Within ML-r2SCAN meta-GGA, ZrCuSn (space group No. 189) is found to have a plasma frequency ω_p of 2.3 eV.

Within ML-r2SCAN meta-GGA, Ni2Al3Pt3 (space group No. 47) is found to have a plasma frequency ω_p of 4.5 eV.

Within ML-r2SCAN+rVV10, Ba4TeI4 (space group No. 12) is found to have a plasma frequency ω_p of 2.5 eV.

YMg4Cu2 (space group No. 136) was studied in ML-r2SCAN meta-GGA, where its plasma frequency ω_p equals 4.5 eV.

Within ML-r2SCAN meta-GGA, CaMn4Pd (space group No. 51) is found to have a plasma frequency ω_p of 2.2 eV.

Within ML-r2SCAN+U, Cu3GeO4 (space group No. 121) is found to have a plasma frequency ω_p of 1.0 eV.

Ca2Ir3CuSr4 (space group P-4m2) was studied in ML-r2SCAN meta-GGA, where its plasma frequency ω_p equals 2.6 eV.

Within ML-r2SCAN meta-GGA, La7Y9Al2Au14 (space group No. 187) is found to have a plasma frequency ω_p of 2.3 eV.